Learned estimates of DFT results for possibly hypothetical materials (not first-principles results)

Formula  Symmetry  Case  Functional  Remark  Transition level above valence band (+1/0) [eV]
AuNa2Sb  Cmcm  point defect Ba_Au  ML-HSE  further charges may be stable  0.67
Hg2MgS3  Imm2  point defect Fe_Mg  ML-HSE  further charges may be stable  0.84
LiGeBO3  Cc  point defect Si_B  ML-HSE  further charges may be stable  2.02
CoFeTaTiAs2  Pmm2  point defect As_Fe  ML-HSE  further charges may be stable  1.59
Al2BN3  Pm  interstitial Al  ML-HSE  further charges may be stable  3.93
Mo2YLaN6  Pbcn  point defect Zr_La  ML-HSE  further charges may be stable  2.48
ZnS  F-43m  point defect S_i  ML-HSE  further charges may be stable  0.63
Ge  Fd-3m  Se on Ge's site  ML-HSE  further charges may be stable  0.57